formula  theory  remark  Schottky barrier to the conduction band [eV]
iron (110) (Im-3m)/cesium auride (110) (Pm-3m) Schottky contact  ML-r2SCAN+rVV10 with HSE06 band edges  this method failed a lab check  -0.12
Im-3m Ra(100) on Pnma LaAsTe(001)  ML-r2SCAN+rVV10 with HSE06 band edges  this method failed a lab check  -0.15
SrSn (111) (Cmcm)/zinc selenide (110) (F-43m) Schottky contact  ML-r2SCAN+rVV10 with HSE06 band edges  this method failed a lab check  0.68
P42/mnm IrO2(101) on I-42d AgInS2(110)  ML-r2SCAN+rVV10 with HSE06 band edges  this method failed a lab check  0.32